Surrogate-model predictions for possibly hypothetical materials (not simulated directly).

1. In15BiO24 (R3): ML-HSE06 hybrid DFT predicted band gap with SOC 2.03 eV
2. Zn2PtGe3 (Fmmm): ML-r2SCAN meta-GGA predicted band gap with SOC 0.00 eV